Provenance: each value below was estimated by a machine-learned model emulating the named method, and none was calculated or measured. Some random noise has been added.

For reference, the surrogate HSE06 binding energy (neutral defects, energy released on pairing) for a complex of Ta in an interstitial position and Si-site Mn in hafnium silicate (I4$_1$/amd) is 7.3 eV.
Here the relaxed work of separation (impurity left on the energetically preferred surface) for a layer of Cu(111) on a substrate of Al-terminated Nb<sub>2</sub>AlC(0001) with N at a coverage of 1/3 ML sandwiched between them (remark: this method has passed no lab check, and failed one on pairs that react) is given by surrogate r2SCAN+rVV10 as 2.5 J m⁻².
Note that the surrogate HSE06 pair binding energy for the nearest-neighbour pair of the La-on-W substitution and a single Se vacancy in monolayer WSe<sub>2</sub> (remark: all defects neutral) is 1.8 eV.
Based on surrogate HSE06, the complex binding energy for neutral pair from neutral constituents (positive = bound) for the (Y_Si–Pd_Si) defect complex in zinc-blende SiGe (ordered alloy structure) is estimated at 1.3 eV.
Next is Pb(111) on V-terminated V<sub>2</sub>AlC(0001) with F at a dose of 4.3e14 cm^-2 trapped beneath the film (remark: this method has passed no lab check, and failed one on pairs that react), where surrogate r2SCAN+rVV10 puts the separation energy per unit area (after relaxation, impurity kept on the side that minimizes the energy) at about 1.53 J m⁻².
